Approximate values from a learned model (not simulated directly).

When amorphous As85La15 oxide is calculated with ML-DFT-r2SCAN (remark: a learned potential made the glass), the formation energy is -2.06 eV per atom. When monoclinic KMg2Na2O4S2U (space group P2_1) is calculated with ML-r2SCAN+rVV10 (remark: without LO-TO splitting), the highest-frequency Γ mode without LO–TO splitting is 700 cm-1. We ran ML-DFT-r2SCAN on a (103)-oriented surface of orthorhombic GeIr2La2 (space group Immm) and found that its workfunction is 3.03 eV. We ran ML-DFT-r2SCAN on orthorhombic Cu5Ni10Pd3Ti18 (space group Amm2) and found that its intraband plasma frequency is 2.03 eV. We ran an ML model of a dielectric-dependent hybrid with spin–orbit coupling on the β-Al1.25In0.5Ga0.25O3–β-Al1.5In0.25Ga0.25O3 heterointerface (substrate: β-Ga2O3(010)) (remark: this method failed a lab check) and found that its CBM of the second layer relative to the first layer is 0.58 eV. When the Si-terminated X1 oxyorthosilicate-structured La2SiO5(010)/Na(110) interface is calculated with ML-r2SCAN+rVV10 (remark: this method failed a lab check), the ideal work of separation (W_sep) is 0.55 J/m². When rhombohedral BiLuO3 (space group R-3) is calculated with ML-DFT-r2SCAN, the electronic part of the relative permittivity (εel) is 4.75. We ran ML-r2SCAN with HSE06 band edges on an O dopant on a F site (OF) in cubic Cd3F12Rb4Sr (space group Im-3m) (growth conditions giving the lowest defect formation energy) (remark: further charges may be stable) and found that its formation energy for EF in the middle of the band gap is 1.79 eV. When the Cr_Pt + Pt_Cr antisite pair in cubic CrPt3 (space group Pm-3m) (charge: 0) is calculated with ML-DFT-r2SCAN, the formation energy of a close antisite pair is 0.68 eV. When a K dopant on a Ba site (KBa) in monoclinic Ba3P2Se8 (space group P2_1/c) is calculated with ML-DFT-HSE06 (remark: further charges may be stable), the (0/-) level relative to the valence band maximum is 0.16 eV. We ran ML-r2SCAN with HSE06's shift on amorphous La2O3-BaO-Nb2O5 (32.3 mol% La2O3 and 21.5 mol% Nb2O5, balance BaO) (remark: a learned potential made the glass; this method failed a lab check) and found that its estimated Tauc gap is 4.76 eV. When monoclinic C4H9Cl3Eu (space group C2/c) is calculated with ML-r2SCAN+rVV10, the average electron effective mass is 3.5 m_e. When Re on Mo's site in WMoS4 (space group P-6m2) is calculated with ML-DD-RSH-CAM (remark: further charges may be stable), the (+/0) level relative to the valence band maximum is 0.97 eV. When tetragonal Bi2Se2Te (space group I4/mmm) is calculated with ML-DFT-r2SCAN, the electronic part of the relative permittivity (εel) is 22.2. When a (100)-oriented surface of cubic OSbTi (space group P2_13) is calculated with ML-RPBE, the ΔE_ads(CO) at the RPBE level is -0.46 eV. When the BiAl0.75Sc0.25O3–PbTiO3 heterointerface (substrate: NaNbO3(001)) is calculated with an ML model of a dielectric-dependent hybrid with spin–orbit coupling (remark: this method failed a lab check), the CBM of the second layer relative to the first layer is -0.30 eV.